Surrogate-model predictions

ML-predicted r2SCAN+rVV10 gives nickel disilicide (110) [Fm-3m] covered by Y3Ge5(011) [Fdd2] a work of separation of 1.61 J/m2.
ML-predicted r2SCAN+rVV10 predicts that scandium tantalate (110) [P2/c] covered by titanium nickel tin (110) [F-43m] has a work of separation of 1.29 J/m2.
ML-predicted r2SCAN+rVV10 predicts that CuAu3(100) [Pm-3m] covered by cobalt(0001) [P6_3/mmc] has a work of separation of 3.4 J/m2.
ML-predicted r2SCAN+rVV10 predicts that tantalum diarsenide (20-1) [C2/m] covered by titanium ditelluride (0001) [P-3m1] has a work of separation of 0.5 J/m2.
ML-predicted r2SCAN+rVV10 gives Fm-3m PtSn2(110) on R-3c Ni3C(10-14) a work of separation of 3.31 J/m2.
ML-predicted r2SCAN+rVV10 predicts that Ni3Sn4(100) [C2/m] covered by thallium(0001) [P6_3/mmc] has a work of separation of 1.82 J/m2.
ML-predicted r2SCAN+rVV10 predicts that rhodium(111) [Fm-3m] covered by niobium disilicide (0001) [P6_222] has a work of separation of 5.43 J/m2.
ML-predicted r2SCAN+rVV10 predicts that P42/mnm IrO2(100) on Im-3m Cs(110) has a work of separation of 1.98 J/m2.